# Machine-learning estimates (not first-principles results)

| Compound | Space group | Functional | Re(ε) at 633 nm |
|---|---|---|---|
| Sn4VNbHf6N4 | P3m1 | ML-r2SCAN meta-GGA | -1.5 |
| Zn5Zr2Na6Si5 | P6_3/mmc | ML-r2SCAN meta-GGA | 8.7 |
| Mg14TiPdRh | R-3m | ML-r2SCAN meta-GGA | -16.4 |
| Sn3Tl5 | Cmcm | ML-r2SCAN meta-GGA | -23.7 |
| Mg4PtAu3 | P4/mmm | ML-r2SCAN meta-GGA | -26.0 |
| Mn4CaB4 | I4_1/acd | ML-r2SCAN meta-GGA | 3.5 |
| LaCu2ZnSi | Imm2 | ML-r2SCAN meta-GGA | -1.2 |
| Ta5Mg4 | P6_3/mcm | ML-r2SCAN meta-GGA | -5.0 |
| Sc2TeO | P-6m2 | ML-r2SCAN meta-GGA | 2.9 |
| Ag2Ta | P6/mmm | ML-r2SCAN meta-GGA | -5.4 |
| Yb7Sc5Ga11Ge7Pt | Pnma | ML-r2SCAN meta-GGA | 7.7 |
| RhScB4 | Cmmm | ML-r2SCAN meta-GGA | 8.0 |
| Ni7Sb2 | P4_2/mnm | ML-r2SCAN meta-GGA | -7.7 |
| Au3Mn2Ge | P6_3/mmc | ML-r2SCAN meta-GGA | -5.8 |
| MgGe | Cmcm | ML-r2SCAN meta-GGA | 14.1 |
| Sn3Ga4V | Pmma | ML-r2SCAN meta-GGA | -12.2 |
| Sc6Co2Ru9Rh | P4/mmm | ML-r2SCAN meta-GGA | -4.4 |
| Mn2SrBaAs2P2 | I4mm | ML-r2SCAN meta-GGA | 5.8 |
| Sr2HfIrO6 | Fm-3m | ML-r2SCAN meta-GGA | 4.4 |
| Au16RhPt2Hg3 | P3m1 | ML-r2SCAN meta-GGA | -9.4 |
| Ag6Zr4YCa4 | P4_2/mnm | ML-r2SCAN meta-GGA | -5.7 |
| Sc4Si2RuIn | R-3m | ML-r2SCAN meta-GGA | 4.3 |
| LaCo3Ga2 | P6/mmm | ML-r2SCAN meta-GGA | -0.4 |
| Tl2Zr6CN | I4mm | ML-r2SCAN meta-GGA | 7.4 |
| Sn2Ag5Y | Immm | ML-r2SCAN meta-GGA | -5.8 |
| AlPt3La2Si4 | P-4m2 | ML-r2SCAN meta-GGA | 3.7 |
| Hf3CuBe5 | P-62m | ML-r2SCAN meta-GGA | -1.9 |
| Y3Pt7Zr2 | R-3m | ML-r2SCAN meta-GGA | 1.6 |
| GaIn3Ir2Ca2 | Cm | ML-r2SCAN meta-GGA | -3.7 |
| Ca2PtRh7 | P-4m2 | ML-r2SCAN meta-GGA | -16.1 |
| Nd2SiS | Pmm2 | ML-r²SCAN+rVV10 | 3.8 |
| Au4AgPd3 | C2/m | ML-r2SCAN meta-GGA | -7.3 |